Surrogate-model predictions

compound & symmetry & system & theory & remark & result \\
\hline
polar orthorhombic HfO$_{2}$ & - & diffusion of the $\mathrm{As_{O}}$-$\mathrm{V_{O}}$ complex, q = -1 & ML-predicted DFT-r2SCAN & - & migration barrier 3.09 eV \\
zinc-blende GaP & - & defect pair of a Mg dopant on a Ga site and an O dopant on a P site & ML-DFT-HSE06 & - & binding energy (isolated defects minus complex) for $\mathrm{Mg_{Ga}}$[1-] + $\mathrm{O_{P}}$[1+] -> ($\mathrm{Mg_{Ga}}$–$\mathrm{O_{P}}$)[0] 1.37 eV \\
theta-Al2O3 & C2/m & Mg on Al's site next to interstitial Mn & ML-predicted DFT-HSE06 & shallow levels aren't counted & trap level E$_{t}$ − E$_{v}$ (2+/1+) 1.79 eV \\
B4 ZnO & - & defect pair of a Si dopant on a Zn site and a Sr dopant on a Zn site & ML-DFT-HSE06 & - & binding energy (isolated defects minus complex) for $\mathrm{Si_{Zn}}$[2+] + $\mathrm{Sr_{Zn}}$[0] -> ($\mathrm{Si_{Zn}}$–$\mathrm{Sr_{Zn}}$)[2+] 0.16 eV \\
monoclinic ZrO$_{2}$ & - & interstitial Sb diffusion, q = +3 & ML-predicted DFT-r2SCAN & - & migration barrier 2.45 eV \\
cubic ZnTe & F-43m & defect pair of a Cl dopant on a Te site and the O interstitial & ML-DFT-HSE06 & shallow levels aren't counted & trap depth E$_{c}$ − E$_{t}$ (1+/1-) 0.49 eV \\
4H-SiC & - & defect pair of a Cl dopant on a C site and a Re dopant on a C site & ML-DFT-HSE06 & - & binding energy (isolated defects minus complex) for $\mathrm{Cl_{C}}$[1+] + $\mathrm{Re_{C}}$[1+] -> ($\mathrm{Cl_{C}}$–$\mathrm{Re_{C}}$)[2+] 0.58 eV \\
α-GaN & - & defect pair of a Li dopant on a Ga site and a W dopant on a Ga site & ML-estimated DFT-HSE06 & - & binding energy (isolated defects minus complex) for Fermi level at the conduction band minimum 0.95 eV \\